ML estimates for materials that may not exist (not first-principles results).

BeGa4S7 (space group P-3c1) / ML-r2SCAN / estimated VBM–CBM gap 1.78 eV
amorphous Ge19S71Se10 / an ML model of a learned potential / density 2.45 g/cc